Estimates for ideal, clean interfaces

Crystal & Method & Ideal work of separation (W_sep) [J/m²] \\
\hline
Fd-3m C(110) on P63mc CuI(11-20) & ML-r2SCAN+rVV10 & 1.24 \\
Im-3m Nb(100) on Fm-3m HgPo(100) & ML-r2SCAN+rVV10 & 2.74 \\